ML-r²SCAN+U predicts that ZnFe4O5 in I-4, tetragonal has a magnetic moment of 0.000 μB per atom.
ML-r²SCAN+rVV10 predicts that double perovskite tricalcium tungstate has a magnetic moment of 0.000 μB per atom.